Predictions of a model fitted to DFT for possibly hypothetical materials:

With ML-r2SCAN meta-GGA, we obtain for glassy Sn68Se32 (at.%) (remark: a learned potential made the glass) an ε_s of 33.1.

Calculations on glassy TiO2–Nb2O5–GeO2 (61.3 mol% TiO2, 22.7 mol% Nb2O5, 16 mol% GeO2) with ML-r2SCAN meta-GGA (remark: a learned potential made the glass) yield an ε_s of 23.0.

With ML-r2SCAN meta-GGA, we obtain for glassy Ta2O5–B2O3 (93 mol% Ta2O5, 7 mol% B2O3) (remark: a learned potential made the glass) an ε_s of 18.2.

Calculations on glassy SnO2–TeO2–ZnO (63 mol% SnO2, 28 mol% TeO2, 9 mol% ZnO) with ML-r2SCAN meta-GGA (remark: a learned potential made the glass) yield an ε_s of 15.4.

Calculations on glassy ZnO–SiO2–Nb2O5 (77 mol% ZnO, 16 mol% SiO2, 7 mol% Nb2O5) with ML-r2SCAN meta-GGA (remark: a learned potential made the glass) yield an ε_s of 13.1.

Calculations on amorphous Y19Se61Te20 with ML-r2SCAN meta-GGA (remark: a learned potential made the glass) yield an ε_s of 20.0.

With ML-r2SCAN meta-GGA, we obtain for amorphous Y66B34 oxide (remark: a learned potential made the glass) an ε_s of 14.1.

Calculations on glassy SiO2–La2O3–B2O3 (84.4 mol% SiO2, 9.8 mol% La2O3, 5.8 mol% B2O3) with ML-r2SCAN meta-GGA (remark: a learned potential made the glass) yield an ε_s of 6.53.

Calculations on glassy Al65N30H5 (at.%, 2.346 g/cc) with ML-r2SCAN meta-GGA (remark: a learned potential made the glass) yield an ε_s of 11.6.

Calculations on glassy GeO2–Ga2O3–TiO2 (65.1 mol% GeO2, 18.3 mol% Ga2O3, 16.6 mol% TiO2) with ML-r2SCAN meta-GGA (remark: a learned potential made the glass) yield an ε_s of 9.0.

Calculations on glassy As26Sb24Se50 (at.%) with ML-r2SCAN meta-GGA (remark: a learned potential made the glass) yield an ε_s of 19.4.

Calculations on glassy WO3–Al2O3 (68.4 mol% WO3, 31.6 mol% Al2O3) with ML-r2SCAN meta-GGA (remark: a learned potential made the glass) yield an ε_s of 7.9.

Calculations on glassy Ga2O3–In2O3–ZnO–SnO2 (31.8 mol% Ga2O3, 19.7 mol% In2O3, 33.3 mol% ZnO, 15.2 mol% SnO2) with ML-r2SCAN meta-GGA (remark: a learned potential made the glass) yield an ε_s of 13.6.

Calculations on glassy La0.51W0.41Ge0.08O0.78N0.92 with ML-r2SCAN meta-GGA (remark: a learned potential made the glass) yield an ε_s of 21.4.

With ML-r2SCAN meta-GGA, we obtain for amorphous La70Al30 oxynitride with 49% N (remark: a learned potential made the glass) an ε_s of 25.3.

Calculations on glassy La0.83B0.17O0.23N0.85 with ML-r2SCAN meta-GGA (remark: a learned potential made the glass) yield an ε_s of 27.0.

With ML-r2SCAN meta-GGA, we obtain for glassy SiO2–MgO–Al2O3 (78.4 mol% SiO2, 18.6 mol% MgO, 3.1 mol% Al2O3) (remark: a learned potential made the glass) an ε_s of 4.94.

With ML-r2SCAN meta-GGA, we obtain for amorphous Ta90Al10 oxide (remark: a learned potential made the glass) an ε_s of 17.0.

Calculations on glassy Ge41Si27Te32 (at.%) with ML-r2SCAN meta-GGA (remark: a learned potential made the glass) yield an ε_s of 19.6.

Calculations on glassy Si0.69W0.31O0.82N with ML-r2SCAN meta-GGA (remark: a learned potential made the glass) yield an ε_s of 9.5.

With ML-r2SCAN meta-GGA, we obtain for amorphous Zn45In35Sb12W8 oxide (remark: a learned potential made the glass) an ε_s of 15.8.

Calculations on glassy Ti0.43La0.32Zr0.25O0.81N0.69 with ML-r2SCAN meta-GGA (remark: a learned potential made the glass) yield an ε_s of 28.7.

With ML-r2SCAN meta-GGA, we obtain for amorphous Ga91Ni9 oxynitride with 38% N (remark: a learned potential made the glass) an ε_s of 12.7.

Calculations on amorphous Si57Mg37P6 oxide with ML-r2SCAN meta-GGA (remark: a learned potential made the glass) yield an ε_s of 5.92.